According to ML-HSE06 + spin-orbit coupling, the In0.1875Al0.5625Ga0.25As0.9375Sb0.0625/Ga0.625Al0.375As interface grown on GaAs(110) (remark: this method failed a lab check) has a CBM of Al0.375Ga0.625As relative to In0.1875Al0.5625Ga0.25As0.9375Sb0.0625 of 0.12 eV. According to ML-HSE06 + spin-orbit coupling, Si0.59375Ge0.40625/Si0.28125Ge0.65625Sn0.0625 on GaAs(001) (remark: this method failed a lab check) has a CBM of Si0.28125Ge0.65625Sn0.0625 relative to Si0.59375Ge0.40625 of 0.36 eV. At the ML-HSE06 + spin-orbit coupling level, the In0.5625Al0.375Ga0.0625As/Al0.4375In0.5625As interface grown on GaSb(110) (remark: this method failed a lab check) shows a CBM of In0.5625Al0.4375As relative to In0.5625Al0.375Ga0.0625As of 0.08 eV. At the ML-HSE06 + spin-orbit coupling level, Al0.3125Ga0.6875P/AlP on GaAs(110) (remark: this method failed a lab check) shows a CBM of AlP relative to Al0.3125Ga0.6875P of -0.29 eV. At the ML-HSE06 + spin-orbit coupling level, InAs/InP0.8125Sb0.1875 on InSb(001) (remark: this method failed a lab check) shows a CBM of InP0.8125Sb0.1875 relative to InAs of 0.35 eV. At the ML-HSE06 + spin-orbit coupling level, In0.125Al0.875As0.625Sb0.375/Al0.0625Ga0.9375As0.0625Sb0.9375 on GaSb(001) (remark: this method failed a lab check) shows a CBM of Al0.0625Ga0.9375As0.0625Sb0.9375 relative to In0.125Al0.875As0.625Sb0.375 of -0.16 eV. According to ML-HSE06 + spin-orbit coupling, the CdTe/Cd0.9375Zn0.0625Te interface grown on CdTe(001) (remark: this method failed a lab check) has a CBM of Zn0.0625Cd0.9375Te relative to CdTe of 0.01 eV. At the ML-HSE06 + spin-orbit coupling level, the GaSb0.4375As0.5625/AlSb interface grown on InP(001) (remark: this method failed a lab check) shows a CBM of AlSb relative to GaAs0.5625Sb0.4375 of 0.40 eV. According to ML-HSE06 + spin-orbit coupling, the In0.125Al0.4375Ga0.4375Sb/AlSb interface grown on GaSb(001) (remark: this method failed a lab check) has a CBM of AlSb relative to In0.125Al0.4375Ga0.4375Sb of 0.08 eV. According to ML-HSE06 + spin-orbit coupling, In0.875Al0.125As/In0.1875Al0.8125As0.75Sb0.25 on InP(001) (remark: this method failed a lab check) has a CBM of In0.1875Al0.8125As0.75Sb0.25 relative to In0.875Al0.125As of 0.91 eV. According to ML-HSE06 + spin-orbit coupling, the Ga0.5625Al0.4375Sb/Mg0.1875Cd0.8125S interface grown on GaSb(001) (remark: this method failed a lab check) has a CBM of Cd0.8125Mg0.1875S relative to Al0.4375Ga0.5625Sb of -0.83 eV. At the ML-HSE06 + spin-orbit coupling level, the In0.25Al0.5625Ga0.1875Sb/Ga0.8125Al0.1875Sb interface grown on GaSb(001) (remark: this method failed a lab check) shows a CBM of Al0.1875Ga0.8125Sb relative to In0.25Al0.5625Ga0.1875Sb of -0.29 eV.